1. Mg<sub>2</sub>O<sub>3</sub>Sr (No. 203): ML-r²SCAN high-frequency dielectric constant ε<sub>∞</sub> (r2SCAN) 3.26
2. γ-Hf(H<sub>2</sub>PO<sub>4</sub>)(PO<sub>4</sub>)·2H<sub>2</sub>O: ML-r2SCAN+rVV10 hole effective mass 8.0 m0
3. AcAsGe<sub>2</sub>La<sub>3</sub>O<sub>4</sub>P<sub>3</sub> (No. 2): ML-r²SCAN direction-averaged coefficient of linear thermal expansion (CLTE) at 300 K 10.1 ppm/°C
4. BiIrSe<sub>3</sub>(2-1-16) surface (No. 148), from the bulk band edges: ML-HSE ionization energy 4.99 eV
5. monolayer PdSe<sub>2</sub> supported on Al (110): ML-r2SCAN+rVV10 W<sub>ad</sub> (unrelaxed) 1.99 J m⁻²
6. Au3Ni on amorphous HfO2: ML-r²SCAN (remark: a learned potential made the glass) W<sub>sep</sub> (unrelaxed) 0.89 J m⁻²
7. MgCdZn2S4 (I-42m), (111) surface: ML-r²SCAN ionization energy 6.30 eV
8. 4H-SiC (0001) contacted by YRh: ML-r2SCAN with HSE06 band edges (remark: this method failed a lab check) electron injection barrier 1.33 eV
9. monolayer SnS<sub>2</sub> supported on Zn (10-10): ML-r2SCAN+rVV10 W<sub>ad</sub> (unrelaxed) 0.54 J m⁻²
10. Pt (001)/LaPO<sub>4</sub> (010) (monazite type) interface: ML-r2SCAN+rVV10 with HSE06 band edges electron injection barrier 4.53 eV
11. BiO<sub>7</sub>P<sub>2</sub> (No. 14): ML-GGA-PBEsol shear modulus 25.6 GPa
12. monolayer GaTe supported on Ca<sub>2</sub>N: ML-r2SCAN+rVV10 with HSE06 band edges (remark: this method failed a lab check) electron injection barrier 0.48 eV